Estimates for ideal, clean interfaces

ML-estimated r2SCAN+rVV10 run on film of orthorhombic NiSi(001) on monoclinic ZnWO4(010) (remark: this method failed a lab check: work of separation) finished: work of separation (WoS) = 1.2 J m-2
ML-estimated r2SCAN+rVV10 run on Pm-3m NiAl(110) on Pm-3m Pd3Sn(100) finished: work of separation (WoS) = 3.7 J m-2
ML-estimated r2SCAN+rVV10 run on film of CsCl-type NdZn(110) on rhombohedral MgCN2(11-20) (remark: this method failed a lab check: work of separation) finished: work of separation (WoS) = 1.1 J m-2
ML-estimated r2SCAN+rVV10 run on film of cubic VN(100) on cubic RhSi(100) finished: work of separation (WoS) = 1.7 J m-2
ML-estimated r2SCAN+rVV10 run on Pnma PtGe(001) on C2/m Al2O3(100) (remark: this method failed a lab check: work of separation) finished: work of separation (WoS) = 0.4 J m-2
ML-estimated r2SCAN+rVV10 run on film of zircon-type TbPO4(100) on zircon-type HfSiO4(100) finished: work of separation (WoS) = 2.1 J m-2
ML-estimated r2SCAN+rVV10 run on film of marcasite-type CuSe2(101) on trigonal BaMg2As2(10-11) (remark: this method failed a lab check: work of separation) finished: work of separation (WoS) = 0.7 J m-2
ML-estimated r2SCAN+rVV10 run on Fm-3m VN(100) on Pm-3n Nb3Au(100) finished: work of separation (WoS) = 2.7 J m-2
ML-estimated r2SCAN+rVV10 run on film of cubic Cu3NbS4(110) on hexagonal CaP(10-10) finished: work of separation (WoS) = 1.6 J m-2
ML-estimated r2SCAN+rVV10 run on Ni(111)/Ni2B(112) (CuAl2 structure) (remark: this method has passed no lab check, and failed one on pairs that react) finished: interfacial cleavage energy = 4.2 J m-2
ML-estimated r2SCAN+rVV10 run on film of fcc Co(111) on β′-TaRu(101) finished: work of separation (WoS) = 4.6 J m-2
ML-estimated r2SCAN+rVV10 run on film of tetragonal Nb4N5(001) on cubic NaBr(100) (remark: this method failed a lab check: work of separation) finished: work of separation (WoS) = 0.5 J m-2
ML-estimated r2SCAN+rVV10 run on P42/mnm ZnSb2O6(100) on P42/mnm MgTa2O6(100) finished: work of separation (WoS) = 3.1 J m-2
ML-estimated r2SCAN+rVV10 run on film of tetragonal TiSb2(101) on tetragonal Zr3Si(100) finished: work of separation (WoS) = 2.8 J m-2
ML-estimated r2SCAN+rVV10 run on film of cubic VN(100) on cubic ScSe(100) finished: work of separation (WoS) = 1.2 J m-2
ML-estimated r2SCAN+rVV10 run on film of cubic ZrRu(110) on cubic SrTl(110) finished: work of separation (WoS) = 2.2 J m-2
ML-estimated r2SCAN+rVV10 run on film of cubic NbC(100) on tetragonal GeO2(100) (remark: this method failed a lab check: work of separation) finished: work of separation (WoS) = 1.3 J m-2
ML-estimated r2SCAN+rVV10 run on film of cubic LaMg2(111) on monoclinic MoO2(10-1) finished: work of separation (WoS) = 3.2 J m-2
ML-estimated r2SCAN+rVV10 run on P63/mmc AgAlO2(10-10) on F-43m InP(110) finished: work of separation (WoS) = 0.8 J m-2
ML-estimated r2SCAN+rVV10 run on Sr(001) on O-ended PtCoO2(0001) (delafossite structure) (remark: this method has passed no lab check, and failed one on pairs that react) finished: interfacial cleavage energy = 4.4 J m-2
ML-estimated r2SCAN+rVV10 run on film of hexagonal PtSb(10-10) on rhombohedral CdCl2(0001) (remark: this method failed a lab check: work of separation) finished: work of separation (WoS) = 0.2 J m-2
ML-estimated r2SCAN+rVV10 run on film of tetragonal CdZnTe2(100) [zincblende (110)] on rhombohedral MgPSe3(0001) finished: work of separation (WoS) = 0.2 J m-2
ML-estimated r2SCAN+rVV10 run on film of monoclinic CuAl(11-2) on orthorhombic VB(111) finished: work of separation (WoS) = 3.2 J m-2
ML-estimated r2SCAN+rVV10 run on film of rhombohedral As(0001) on α-Pt2Si(100) finished: work of separation (WoS) = 1.2 J m-2
ML-estimated r2SCAN+rVV10 run on film of orthorhombic Ru5Si3(010) on bcc V(110) finished: work of separation (WoS) = 5.2 J m-2
ML-estimated r2SCAN+rVV10 run on film of TiSi2(010) [Cmcm] on cubic ZrRu(110) finished: work of separation (WoS) = 3.9 J m-2
ML-estimated r2SCAN+rVV10 run on film of hexagonal Hf3Al3C5(0001) on orthorhombic CaZrO3(010) (remark: this method failed a lab check: work of separation) finished: work of separation (WoS) = 2 J m-2
ML-estimated r2SCAN+rVV10 run on film of tetragonal NiSi3P4(100) on ferroelectric orthorhombic ZrO2(100) finished: work of separation (WoS) = 1 J m-2
ML-estimated r2SCAN+rVV10 run on Fm-3m Au(111) on I-42d CuPN2(100) (remark: this method failed a lab check: work of separation) finished: work of separation (WoS) = 1.8 J m-2
ML-estimated r2SCAN+rVV10 run on CoAl(110)/B-terminated NbB2(0001) (aluminium diboride structure) (remark: this method has passed no lab check, and failed one on pairs that react) finished: interfacial cleavage energy = 4 J m-2
ML-estimated r2SCAN+rVV10 run on P63/mmc Cd(0001) on P-31m CaSb2O6(10-12) (remark: this method failed a lab check: work of separation) finished: work of separation (WoS) = 1 J m-2
ML-estimated r2SCAN+rVV10 run on Zr(0001)/Mo-terminated Mo3Si(001) (A15 structure) (remark: this method has passed no lab check, and failed one on pairs that react) finished: interfacial cleavage energy = 4.1 J m-2